Crystal & Theory & Interfacial energy per unit area (γ_int) [J m⁻²] \\
\hline
HfGa₂/BeTe (110) stack & ML-DFT (r2SCAN) & 0.90 \\
Mo₃Ga/AlGaN₂ (0001) stack & ML-DFT (r2SCAN) & 2.00 \\
Ta₃B₄/Si (111) stack, with interfacial Ga & ML-DFT (r2SCAN) & 1.55 \\
ZrRu₂/CdZnTe₂ (110) stack & ML-DFT (r2SCAN) & 0.66 \\
Sc₅Si₃/Si (100) stack, with interfacial Al & ML-DFT (r2SCAN) & 0.75 \\
Zr2Si on 4H-SiC(0001) & ML-DFT (r2SCAN) & 1.65 \\
ScIr/GaN (0001̄) stack & ML-DFT (r2SCAN) & 1.39 \\
PdCoO2 on Si(110), with segregated Pt & ML-DFT (r2SCAN) & -4.46 \\
VIr₃/AlSb (001) stack & ML-DFT (r2SCAN) & 0.54 \\
TiCu on GaSb(110) & ML-DFT (r2SCAN) & 0.16 \\
Ni₃Ge/InAlAs₂ (001) stack & ML-DFT (r2SCAN) & 1.07 \\
ZrGa2 on Si(001) & ML-DFT (r2SCAN) & 0.90 \\
VB/AlP (110) stack & ML-DFT (r2SCAN) & 2.17 \\
ZrN/AlGaN₂ (0001) stack & ML-DFT (r2SCAN) & 0.60 \\
YZn on Si(110), with segregated In & ML-DFT (r2SCAN) & -0.11 \\
Dy on InAlP2(001) & ML-DFT (r2SCAN) & -3.11 \\
Sc₃RuC₄/Si (100) stack & ML-DFT (r2SCAN) & 0.26 \\
MgRh/O-terminated diamond (100) stack & ML-DFT (r2SCAN) & -3.82 \\
VRh/BeTe (001) stack & ML-DFT (r2SCAN) & 0.86 \\
CaAg/AlGaN₂ (101̄0) stack & ML-DFT (r2SCAN) & 0.48 \\
Ti5Ge3 on diamond(001) & ML-DFT (r2SCAN) & 3.43 \\
Nb₃Rh/GaN (0001̄) stack & ML-DFT (r2SCAN) & 0.77 \\
IrTe₂/Cd₂SeTe (001) stack & ML-DFT (r2SCAN) & 0.69 \\
LaOs₂/CdTe (110) stack & ML-DFT (r2SCAN) & -0.82 \\
LuSi on Ga2AsSb(110) & ML-DFT (r2SCAN) & 0.11 \\
Au₅Sn/4H-SiC (0001̄) stack & ML-DFT (r2SCAN) & 1.13 \\
Ni3Ge on ZnS(110) & ML-DFT (r2SCAN) & 1.37 \\
HfNi₂Si₂/InAs (100) stack & ML-DFT (r2SCAN) & 0.96 \\
IrGa on AlN(10-10) & ML-DFT (r2SCAN) & 1.79 \\
NbSn₂/6H-SiC (0001) stack & ML-DFT (r2SCAN) & 1.80 \\
CaGe₂/AlN (0001) stack & ML-DFT (r2SCAN) & 1.39 \\
W₂B/F-terminated diamond (110) stack & ML-DFT (r2SCAN) & -1.59 \\